Task: estimate the ML-r²SCAN result for RbCo16Sn2 [P-3m1].
Answer: shear modulus G 39 GPa

Q: What does ML-r²SCAN+rVV10 give for Na₅(MoN₂)₂ [Amm2]?
A: The shear modulus G is 21 GPa.

Task: estimate the ML-r²SCAN result for MgZr₂Te₁₅Ru₆ [I4/mcm].
Answer: shear modulus G 42 GPa

Q: What does ML-r²SCAN give for V₃BIr₂C [Cmmm]?
A: The shear modulus G is 151 GPa.